# Approximate values from a learned model for materials that may not exist (not calculations)

LaGaZn2 in Cmcm / ML-r2SCAN / reflectance (650 nm) 60 %
Sr2YNi3Sn11 in P1 / ML-r2SCAN / reflectance (650 nm) 63 %